Surrogate-model predictions

| Compound | Space group | Case | Functional | Remark | Result |
|---|---|---|---|---|---|
| α-alumina | R$\bar{3}$c, #167 | Be substituting for Al adjacent to a C interstitial (Be$_{\mathrm{Al}}$–C$_{\mathrm{i}}$) | ML-estimated HSE | shallow levels aren't counted | (2−/3−) triple acceptor level above the valence band 6.04 eV |
| AlN (aluminum nitride) | - | Nb substituting for Al adjacent to a H interstitial (Nb$_{\mathrm{Al}}$–H$_{\mathrm{i}}$) | ML-estimated HSE | shallow levels aren't counted | (+/0) donor level above the valence band 3.76 eV |
| cubic diamond (carbon) | - | substitutional Cd adjacent to a N interstitial (Cd$_{\mathrm{C}}$–N$_{\mathrm{i}}$) | estimated HSE | shallow levels aren't counted | (−/2−) double acceptor level above the valence band 4.9 eV |
| HfSiO4 | I41/amd | B on Si's site next to Ta on Si's site | surrogate HSE | shallow levels aren't counted | (2+/+) double donor level above the valence band 0.34 eV |
| 4H-silicon carbide | - | missing Si atom adjacent to a Cu interstitial (v$_{\mathrm{Si}}$–Cu$_{\mathrm{i}}$) | ML-predicted HSE | shallow levels aren't counted | (+/0) donor level above the valence band 0.24 eV |
| InGaZnO$_4$ (IGZO) | P2/m, #10 | Te substituting for O adjacent to antisite Zn on the Ga sublattice (TeO–ZnGa), atomically ordered alloy | ML-predicted HSE | shallow levels aren't counted | (3+/+) transition level above the valence band 1 eV |
| c-boron nitride | - | Ca substituting for B adjacent to Sc substituting for B (CaB–ScB) | ML-predicted HSE | shallow levels aren't counted | (+/0) donor level above the valence band 0.8 eV |
| MgO (magnesium oxide) | - | H interstitial adjacent to a Ni interstitial (H$_{\mathrm{i}}$–Ni$_{\mathrm{i}}$) | estimated HSE | shallow levels aren't counted | (3+/2+) triple donor level above the valence band 1.81 eV |